The numbers that follow are not calculations or measurements: all are machine-learned estimates of what the specified method would give. Some random noise has been added.

Based on ML-predicted r2SCAN meta-GGA, the segregation energy (negative when the best interface site is more stable than a site inside the semiconductor) for ZrMo₂ (relaxed from COD 1522745) on Si(001) with the Na interstitial at the interface (remark: an idealized interface) is estimated at about -1.5 eV.
For Sb on the Se sublattice as a nearest neighbour of Ru on the Mo sublattice in single-layer MoSe₂, we find the ML-predicted HSE06 hybrid DFT pair binding energy (neutral charge states, negative if unbound) to be 1.3 eV.
Density functional theory with ML-predicted HSE06 hybrid DFT puts the binding energy (neutral pair from neutral constituents, positive if bound) for the (F_i + Al_Zn) complex in ZnO at about 2.8 eV.
The segregation energy that ML-predicted r2SCAN meta-GGA assigns to the Na_i defect at the interface of SiGe(110) with an overlayer of AuCu (remark: an idealized interface) is -0.9 eV.
For the segregation energy per atom (most stable interface position minus a position inside the semiconductor) for substitutional C placed at the LaC₂ (relaxed from COD 4124622)-on-Si(001) interface (remark: an idealized interface), the ML-predicted r2SCAN meta-GGA value is about -0.2 eV.
